{"formula": "Ru solute in Ni at 550 K", "xc": "ML-r2SCAN", "free energy of grain boundary segregation [eV]": -0.23}
{"formula": "Li solute in Ag at 750 K", "xc": "ML-r2SCAN", "free energy of grain boundary segregation [eV]": -0.09}
{"formula": "F solute in Ag at 700 K", "xc": "ML-r2SCAN", "free energy of grain boundary segregation [eV]": -0.60}
{"formula": "O in Cu at 700 K", "xc": "ML-r2SCAN", "free energy of grain boundary segregation [eV]": -0.82}
{"formula": "Au solute in Ta at 750 K", "xc": "ML-r2SCAN", "free energy of grain boundary segregation [eV]": -0.53}
{"formula": "Sb solute in Ag at 700 K", "xc": "ML-r2SCAN", "free energy of grain boundary segregation [eV]": -0.16}
{"formula": "Ga solute in Al at 750 K", "xc": "ML-r2SCAN", "free energy of grain boundary segregation [eV]": -0.24}
{"formula": "Hg solute in Co at 700 K", "xc": "ML-r2SCAN", "free energy of grain boundary segregation [eV]": -0.70}
{"formula": "Be dissolved in Co (hcp) at 750 K", "xc": "ML-r2SCAN", "free energy of grain boundary segregation [eV]": -0.28}
{"formula": "Hg solute in Ni at 800 K", "xc": "ML-r2SCAN", "free energy of grain boundary segregation [eV]": -0.79}
{"formula": "Ga solute in Ag at 850 K", "xc": "ML-r2SCAN", "free energy of grain boundary segregation [eV]": -0.19}
{"formula": "Sr solute in Ag at 450 K", "xc": "ML-r2SCAN", "free energy of grain boundary segregation [eV]": -0.97}
{"formula": "B solute in Mo at 700 K", "xc": "ML-r2SCAN", "free energy of grain boundary segregation [eV]": -2.93}
{"formula": "Li solute in Cu at 850 K", "xc": "ML-r2SCAN", "free energy of grain boundary segregation [eV]": -0.23}
{"formula": "Re solute in Al at 900 K", "xc": "ML-r2SCAN", "free energy of grain boundary segregation [eV]": -0.29}
{"formula": "In solute in Au at 600 K", "xc": "ML-r2SCAN", "free energy of grain boundary segregation [eV]": -0.25}
{"formula": "C dissolved in Co (hcp) at 700 K", "xc": "ML-r2SCAN", "free energy of grain boundary segregation [eV]": -0.55}
{"formula": "O solute in W at 500 K", "xc": "ML-r2SCAN", "free energy of grain boundary segregation [eV]": -3.16}
{"formula": "Te in Cu at 750 K", "xc": "ML-r2SCAN", "free energy of grain boundary segregation [eV]": -0.92}
{"formula": "Br solute in Ti at 450 K", "xc": "ML-r2SCAN", "free energy of grain boundary segregation [eV]": -0.56}
{"formula": "Tl solute in Cu at 700 K", "xc": "ML-r2SCAN", "free energy of grain boundary segregation [eV]": -0.73}
{"formula": "Br in Ni at 850 K", "xc": "ML-r2SCAN", "free energy of grain boundary segregation [eV]": -1.23}
{"formula": "In in Ru at 600 K", "xc": "ML-r2SCAN", "free energy of grain boundary segregation [eV]": -0.74}
{"formula": "F in Al at 400 K", "xc": "ML-r2SCAN", "free energy of grain boundary segregation [eV]": -0.79}